Properties predicted by machine learning for real and hypothetical materials (not simulated directly)

Within ML-r²SCAN, AgScW2O8 (P2/c) is found to have a hole effective mass m_h* of 4 m_e.
SrNdGaO4 (Cmcm) was studied in ML-r2SCAN+rVV10, where its hole effective mass m_h* equals 1.8 m_e.